Predictions of a model fitted to DFT for materials that may not exist:

amorphous (Al2O3)0.93(Nb2O5)0.07 by ML-r²SCAN (remark: a learned potential made the glass) → static relative permittivity 9.5
amorphous B17C59H24 (at.%, mass density 2.037 g cm⁻³) by ML-r²SCAN (remark: a learned potential made the glass) → static relative permittivity 9.4